# Properties predicted by machine learning for real and hypothetical materials (not simulated directly)

At the ML model of a dielectric-dependent hybrid with spin–orbit coupling level, β-Al0.25In0.25Ga1.5O3/β-In0.5Al1.5O3, pseudomorphic on β-Al0.25Ga1.75O3(−201) (remark: this method failed a lab check) shows an electron barrier from the first layer into the second of 0.88 eV. At the ML model of a dielectric-dependent hybrid with spin–orbit coupling level, β-Al1.25In0.5Ga0.25O3/β-Ga1.25Al0.75O3, pseudomorphic on β-AlIn0.25Ga0.75O3(010) (remark: this method failed a lab check) shows an electron barrier from the first layer into the second of 0.42 eV. At the ML model of a dielectric-dependent hybrid with spin–orbit coupling level, NaNbO3/LaIn0.5Ga0.5O3, pseudomorphic on BaTi0.5Ge0.5O3(001) (remark: this method failed a lab check) shows an electron barrier from the first layer into the second of 2.07 eV. At the ML model of a dielectric-dependent hybrid with spin–orbit coupling level, CaHfO3/CaSnO3, pseudomorphic on Ca0.5Pb0.5Zr0.5Ge0.5O3(001) (remark: this method failed a lab check) shows an electron barrier from the first layer into the second of -2.23 eV.